At the ML-r²SCAN+rVV10 level, the (0 0 1) surface of ordered MgSnSb$_{1.5}$As$_{0.5}$ (space group C2) shows an estimated surface gap of 0.60 eV.